A fitted model's guesses for possibly hypothetical materials:

We ran ML-DFT-r2SCAN on Ga7SrAg2 (space group P-4m2, no. 115) and found that its plasmonic quality −ε1/ε2 at 633 nm is 0.22. We ran ML-DFT-r2SCAN on GaZnRh2Ca4 (space group R-3m, no. 166) and found that its plasmonic quality −ε1/ε2 at 633 nm is 0.60. When Heusler SnPd2Zr is calculated with ML-DFT-r2SCAN, the plasmonic quality −ε1/ε2 at 633 nm is 0.04. We ran ML-DFT-r2SCAN on In5Zn2La5 (space group C2/m, no. 12) and found that its plasmonic quality −ε1/ε2 at 633 nm is 0.11. When GaHg2Pt3 (space group P6/mmm, no. 191) is calculated with ML-DFT-r2SCAN, the plasmonic quality −ε1/ε2 at 633 nm is 0.39. When Pr15Mg2Au2 (space group R-3m, no. 166) is calculated with ML-DFT-r2SCAN, the plasmonic quality −ε1/ε2 at 633 nm is 0.40. When SrMgCu10 (space group Pmmm) is calculated with ML-DFT-r2SCAN, the plasmonic quality −ε1/ε2 at 633 nm is 1.03. We ran ML-DFT-r2SCAN on Sn3Mn4PdTi2 (space group P-4m2, no. 115) and found that its plasmonic quality −ε1/ε2 at 633 nm is 0.04. When Sn2RhFe (space group P-3m1, no. 164) is calculated with ML-DFT-r2SCAN, the plasmonic quality −ε1/ε2 at 633 nm is 0.22. We ran ML-DFT-r2SCAN on AuReNb2 (space group P4/nmm, no. 129) and found that its plasmonic quality −ε1/ε2 at 633 nm is 0.03. When Ba2Ti (space group P-3m1) is calculated with ML-DFT-r2SCAN, the plasmonic quality −ε1/ε2 at 633 nm is 0.30. We ran ML-DFT-r2SCAN on RhPt2Pd9VSc10 (space group P-6m2, no. 187) and found that its plasmonic quality −ε1/ε2 at 633 nm is 0.23. When Sr7Si5 (space group C2/m, no. 12) is calculated with ML-r2SCAN+rVV10, the plasmonic quality −ε1/ε2 at 633 nm is 0.02. When Rh3FeGe2 (space group C2/m, no. 12) is calculated with ML-DFT-r2SCAN, the plasmonic quality −ε1/ε2 at 633 nm is 0.01. We ran ML-DFT-r2SCAN on Ni2PtSi4 (space group R-3m) and found that its plasmonic quality −ε1/ε2 at 633 nm is 0.07. We ran ML-DFT-r2SCAN on Cu2ZnAu2 (space group Cmmm, no. 65) and found that its plasmonic quality −ε1/ε2 at 633 nm is 1.94. We ran ML-DFT-r2SCAN on BiPdMg (space group Cm, no. 8) and found that its plasmonic quality −ε1/ε2 at 633 nm is 0.03. When Au4Pd2CuInMg4 (space group Pmmm, no. 47) is calculated with ML-DFT-r2SCAN, the plasmonic quality −ε1/ε2 at 633 nm is 1.46. When AuPd3Ag2Mg3Ba3 (space group R3m, no. 160) is calculated with ML-DFT-r2SCAN, the plasmonic quality −ε1/ε2 at 633 nm is 0.81. When F7Ga6 (space group R-3m, no. 166) is calculated with ML-DFT-r2SCAN, the plasmonic quality −ε1/ε2 at 633 nm is 0.52. When CuCo3Ba2Sb4 (space group P-4m2, no. 115) is calculated with ML-DFT-r2SCAN, the plasmonic quality −ε1/ε2 at 633 nm is 0.06. When Pd4CsAs2 (space group Cmmm, no. 65) is calculated with ML-DFT-r2SCAN, the plasmonic quality −ε1/ε2 at 633 nm is 0.11. When Ti4Nb4Zn (space group I4/mmm) is calculated with ML-DFT-r2SCAN, the plasmonic quality −ε1/ε2 at 633 nm is 0.28. When MgGeNb (space group C2/m, no. 12) is calculated with ML-DFT-r2SCAN, the plasmonic quality −ε1/ε2 at 633 nm is 0.01. When AlY2 (space group Pnma, no. 62) is calculated with ML-DFT-r2SCAN, the plasmonic quality −ε1/ε2 at 633 nm is 0.10. We ran ML-DFT-r2SCAN on LuTaGa (space group P4/nmm) and found that its plasmonic quality −ε1/ε2 at 633 nm is 0.06. We ran ML-DFT-r2SCAN on Sn3Pd12P (space group P4/mmm, no. 123) and found that its plasmonic quality −ε1/ε2 at 633 nm is 0.24. We ran ML-DFT-r2SCAN on Zn2CuNi2Lu (space group Ama2, no. 40) and found that its plasmonic quality −ε1/ε2 at 633 nm is 0.52. We ran ML-DFT-r2SCAN on Al6TaBa (space group Aem2, no. 39) and found that its plasmonic quality −ε1/ε2 at 633 nm is 0.03. We ran ML-DFT-r2SCAN on Ti2V2Au (space group I4/mmm) and found that its plasmonic quality −ε1/ε2 at 633 nm is 0.09. When Ni2In8Al10Ta (space group P4/mmm, no. 123) is calculated with ML-DFT-r2SCAN, the plasmonic quality −ε1/ε2 at 633 nm is 0.72. We ran ML-DFT-r2SCAN on TiSnRhIr (space group Fmm2) and found that its plasmonic quality −ε1/ε2 at 633 nm is 0.00.